| Formula | Theory | Remark | Hole barrier from the film into the substrate [eV] |
|---|---|---|---|
| Pnma GeSe(100) on I41/a SrZnF4(112) | ML-r²SCAN+rVV10 with HSE06 band edges | - | 5.0 |
| rhombohedral Bi2Te3(0001)/tetragonal Zr3GeO8(001) interface | ML-r²SCAN+rVV10 with HSE06 band edges | - | 3.2 |
| cubic CaTe(100)/trigonal Se(10-10) interface | ML-r²SCAN+rVV10 with HSE06 band edges | - | 0.6 |
| cuprite Cu2O(110)/rhombohedral BaSnF6(01-12) interface | ML-r²SCAN+rVV10 with HSE06 band edges | - | 5.9 |
| tetragonal AgYTe2(001)/cubic KBr(100) interface | ML-r²SCAN+rVV10 with HSE06 band edges | - | 2.7 |
| R-3 ZnSnF6(01-12) on Fm-3m Na2Se(111) | ML-r²SCAN+rVV10 with HSE06 band edges | - | -6.0 |
| P-3m1 MgCl2(0001) on P3121 GeO2(10-10) | ML-r²SCAN+rVV10 with HSE06 band edges | - | 0.8 |
| Pnma Sb2Se3(100) on Fm-3m LiI(100) | ML-r²SCAN+rVV10 with HSE06 band edges | - | 0.5 |
| P-AuBr(001)/cubic InSb(110) interface | ML-r²SCAN+rVV10 with HSE06 band edges | - | -1.2 |
| tetragonal BaSrTi2O6(110) [perovskite (100)]/monoclinic Sc2Si2O7(110) interface | ML-r²SCAN+rVV10 with HSE06 band edges | - | 1.0 |
| tetragonal ThOTe(001)/hexagonal MgTe(11-20) interface, lattice match 4 | ML-r²SCAN+rVV10 with HSE06 band edges | - | 0.3 |
| hexagonal MoS2(0001)/rhombohedral RbNdS2(0001) interface | ML-r²SCAN+rVV10 with HSE06 band edges | 4f levels left out | -0.8 |